Estimates for ideal, clean interfaces

With estimated r²SCAN+rVV10, we obtain for cubic ScNi2(111) grown on trigonal Ba5Nb4O15(0001) (remark: this method failed a lab check: work of separation) an ideal work of separation of 2.5 J m-2.
Calculations on hexagonal Nb3S4(11-20) grown on orthorhombic Pt2Ge3(001) with estimated r²SCAN+rVV10 yield an ideal work of separation of 1.5 J m-2.
Calculations on rhombohedral antimony(0001) grown on trigonal Ti6O(0001) with estimated r²SCAN+rVV10 yield an ideal work of separation of 1.9 J m-2.
With estimated r²SCAN+rVV10, we obtain for a film of iridium(111) on TaN-terminated ditantalum nitride (11−21) (remark: this method has passed no lab check, and failed one on pairs that react) an ideal work of separation of 5.3 J m-2.
With estimated r²SCAN+rVV10, we obtain for Pm-3m LaZn(110) on Pnnm FeAs2(001) (remark: this method failed a lab check: work of separation) an ideal work of separation of 2.8 J m-2.
Calculations on hexagonal Pt2Ge(11-21) grown on tetragonal Ti3Ge(101) with estimated r²SCAN+rVV10 yield an ideal work of separation of 4.2 J m-2.
With estimated r²SCAN+rVV10, we obtain for Al(111) on Sr2TiO4(001) (K2NiF4 structure) (remark: this method failed a lab check: a work of adhesion's change between two substrates) an ideal work of separation of 1.1 J m-2.
With estimated r²SCAN+rVV10, we obtain for Pm-3m ScPd3(110) on I-42d CuInSe2(110) (remark: this method failed a lab check: work of separation) an ideal work of separation of 2.3 J m-2.
Calculations on tetragonal niobium arsenide (001) grown on tetragonal Mn2Au(001) with estimated r²SCAN+rVV10 yield an ideal work of separation of 4.7 J m-2.
With estimated r²SCAN+rVV10, we obtain for a film of lanthanum(111) on lithium tantalate (10−10) (remark: this method failed a lab check: a work of adhesion's change between two substrates) an ideal work of separation of 1.7 J m-2.
Calculations on trigonal barium magnesium niobate (0001) grown on monoclinic niobium pentoxide (100) with estimated r²SCAN+rVV10 yield an ideal work of separation of 1.3 J m-2.
Calculations on cubic TiRe(111) grown on orthorhombic Cu3Al(001) with estimated r²SCAN+rVV10 yield an ideal work of separation of 4 J m-2.
With estimated r²SCAN+rVV10, we obtain for Pm-3m MgPd(110) on P21/c LaTaO4(001) (remark: this method failed a lab check: work of separation) an ideal work of separation of 1.1 J m-2.
With estimated r²SCAN+rVV10, we obtain for cubic copper(100) grown on orthorhombic lanthanum borate (101) (remark: this method failed a lab check: work of separation) an ideal work of separation of 0.9 J m-2.
With estimated r²SCAN+rVV10, we obtain for cubic scandium trialuminide (111) grown on cubic YPd3(100) an ideal work of separation of 3.7 J m-2.
With estimated r²SCAN+rVV10, we obtain for tetragonal BST50(110) [perovskite (100)] grown on hexagonal copper scandium oxide (11-20) an ideal work of separation of 1.6 J m-2.